ML estimates for possibly hypothetical materials (not simulated directly):

ML-r2SCAN+rVV10 run on Na3PS4 (sodium thiophosphate) (P-43m) finished: Debye characteristic temperature from the first moment of the phonon spectrum = 422 K